| formula | space group | case | method | remark | result |
|---|---|---|---|---|---|
| Ag2ZnSnO4 | I-42m | substitutional N impurity at the O site (N_O), at the defect's most favorable μ limit | ML-r2SCAN with HSE06 band edges | further charges may be stable | formation energy in the +1 charge state with the Fermi level at the valence band maximum 3.6 eV |
| CsCa(CO3)F | P-62m | - | ML-r2SCAN | - | Debye temp. 366 K |
| NiPtSn | P4_2/mmc | - | ML-r2SCAN | - | reflectivity at the bottom of the spectral dip 44 % |
| NaSbI4 | I-4 | T = 300 K | ML-r2SCAN+rVV10 | - | median τ of heat-carrying phonons 5 ps |